CsTbCdTe₂.₈₅Se₀.₁₅ is associated with an ML-estimated fundamental band gap of 1.88 electronvolts.

Mn₃Al₂(GeO₄)₃ is associated with an ML-estimated elastic constant C11 of 247 GPa.

Zr2Ga0.53Bi0.47N is associated with an ML-estimated bulk modulus of 144 GPa.

PbBi2O4 [I41/a] is associated with an ML-estimated static dielectric constant of 32.